# Properties predicted by machine learning for known or invented materials (not calculations)

crystal, functional, remark, work of separation [J/m²]
Pnma Pt3Ge2(001) grown on P6322 CaGa2O4(0001), ML-r²SCAN+rVV10, this method failed a lab check, 1.42
F-43m CuI(100) grown on Cmc21 Sc3GaO6(110), ML-r²SCAN+rVV10, this method failed a lab check, 0.60
"Cmcm Y3Ge4(001) on Pnma YCrO3(100), fit 3", ML-r²SCAN+rVV10, this method failed a lab check, 1.91
Pa-3 MgSe2(110) grown on Fm-3m MgO(100), ML-r²SCAN+rVV10, this method failed a lab check, 0.39
Im-3m Na(111) on P63/mmc SrCuAs(10-10), ML-r²SCAN+rVV10, this method failed a lab check, 0.81
I-4 Ti3Ge(100) grown on I-42d AgAlSb2(101), ML-r²SCAN+rVV10, this method failed a lab check, 2.45
Pnnm CuSe2(101) on P63/mmc Ti2AlC(0001), ML-r²SCAN+rVV10, this method failed a lab check, 4.41
Fm-3m MgSe(100) grown on P21/m V2O5(001), ML-r²SCAN+rVV10, this method failed a lab check, 0.60
Im-3 IrAs3(110) on P63/mmc MoTe2(0001), ML-r²SCAN+rVV10, this method failed a lab check, 0.57
R-3c Ti2O3(01-12) grown on R-3c FeBO3(0001), ML-r²SCAN+rVV10, this method failed a lab check, 1.93
P63/mcm Nb5N6(10-10) grown on Cmcm HfGe2(010), ML-r²SCAN+rVV10, this method failed a lab check, 3.37
P21/m Zn3Mo2O9(10-2) grown on Pnma Ca2Sn(100), ML-r²SCAN+rVV10, this method failed a lab check, 1.62